Estimated by a model fitted to DFT

## zinc-blende ZnSe, nearest-neighbor pair of a K atom at an interstitial site and a vacant Zn site
surrogate HSE06 results
binding energy when E_F lies at the conduction band's bottom: 1.37 eV